Learned estimates of DFT results for possibly hypothetical materials:

| Compound | Space group | Functional | Birefringence Δn at 589 nm |
|---|---|---|---|
| MgFe₂O(BO₃)₂ | R32, no. 155 | ML-r²SCAN+U shifted to the HSE06 gap | 0.09 |
| K₆U₅O₁₂(AsO₄)₄ | C2/m, no. 12 | ML-r²SCAN shifted to the HSE06 gap + SOC | 0.07 |
| rubidium lithium aluminum arsenide Rb₂LiAlAs₂ | Ibam, no. 72 | ML-r²SCAN+rVV10 shifted to the HSE06 gap | 0.17 |
| strontium cadmium titanium oxide SrCd₃Ti₄O₁₂ | Pm, no. 6 | ML-r²SCAN shifted to the HSE06 gap | 0.03 |
| radium aluminum oxide RaAl₄O₇ | Pnma, no. 62 | ML-r²SCAN shifted to the HSE06 gap | 0.008 |
| K₂PtSe₃O₁₂ | P-1, no. 2 | ML-r²SCAN shifted to the HSE06 gap | 0.07 |
| barium yttrium gold oxide BaYAuO₃ | Cmcm, no. 63 | ML-r²SCAN+rVV10 shifted to the HSE06 gap | 0.11 |
| lead neptunium plutonium oxide Pb₂NpPuO₆ | P2₁/c, no. 14 | ML-r²SCAN shifted to the HSE06 gap | 0.12 |
| Cs₁₀TmTe₆S₅ | Cc, no. 9 | ML-r²SCAN+rVV10 shifted to the HSE06 gap | 0.5 |
| SrTiTeO₆ | P312, no. 149 | ML-r²SCAN shifted to the HSE06 gap | 0.13 |
| YTe2O2Cl7 | P-1 | ML-r²SCAN+U+rVV10 shifted to the HSE06 gap | 0.16 |
| Li₂ClF | P4/nmm, no. 129 | ML-r²SCAN shifted to the HSE06 gap | 0.011 |
| CsZr₃O(PO₄)(P₂O₇)₂ | Cm, no. 8 | ML-r²SCAN shifted to the HSE06 gap | 0.024 |
| sodium lithium hafnium iodide NaLiHfI₆ | P-31c, no. 163 | ML-r²SCAN+rVV10 shifted to the HSE06 gap | 0.020 |
| SnBiSbSe₄ | C2/m, no. 12 | ML-r²SCAN+rVV10 shifted to the HSE06 gap | 0.8 |
| KLi2InF6 | I4/m | ML-r²SCAN shifted to the HSE06 gap | 0.007 |
| francium rubidium vanadium bromide FrRbV₂Br₈ | Pc, no. 7 | ML-r²SCAN+U+rVV10 shifted to the HSE06 gap | 0.03 |
| CaGeSe₂ | R-3m, no. 166 | ML-r²SCAN+rVV10 shifted to the HSE06 gap | 0.19 |
| lanthanum palladium tin oxide La₂PdSnO₆ | P2₁/m, no. 11 | ML-r²SCAN shifted to the HSE06 gap | 0.18 |
| AsPS₃ | Ima2, no. 46 | ML-r²SCAN+rVV10 shifted to the HSE06 gap | 0.4 |
| niobium magnesium tin oxide Nb₂MgSnO₆ | P2₁/c, no. 14 | ML-r²SCAN+U shifted to the HSE06 gap | 0.6 |
| lutetium magnesium zinc oxide Lu₄Mg₃ZnO₁₀ | P2₁/c, no. 14 | ML-r²SCAN shifted to the HSE06 gap | 0.025 |
| Dy9Se8I11 | Imm2 | an ML model of an independent-particle absorption spectrum (r²SCAN+rVV10, shifted to HSE06's gap) | 0.11 |
| ScTl₂RhSe₂S₂ | P2₁/c, no. 14 | ML-r²SCAN+rVV10 shifted to the HSE06 gap | 0.6 |
| C₆H₆S₆ | P2₁/c, no. 14 | ML-r²SCAN+rVV10 shifted to the HSE06 gap | 0.4 |
| Cd(OH)F | Pnma, no. 62 | ML-r²SCAN+rVV10 shifted to the HSE06 gap | 0.03 |
| O18H19N | C2 | ML-r²SCAN+rVV10 shifted to the HSE06 gap | 0.11 |
| sodium iridium fluoride NaIrF₄ | C2/m, no. 12 | ML-r²SCAN+rVV10 shifted to the HSE06 gap | 0.12 |
| rubidium sodium cadmium arsenide Rb₂Na₂CdAs₂ | R-3m, no. 166 | ML-r²SCAN+rVV10 shifted to the HSE06 gap | 1.0 |
| C4H14BaN2O7 | P-1 | ML-r²SCAN+rVV10 shifted to the HSE06 gap | 0.09 |
| barium uranium hafnium oxide BaUHfO₆ | P-31c, no. 163 | ML-r²SCAN shifted to the HSE06 gap | 0.15 |
| KRbNp₂Ag₂Te₆ | Cmcm, no. 63 | ML-r²SCAN+rVV10 shifted to the HSE06 gap | 0.5 |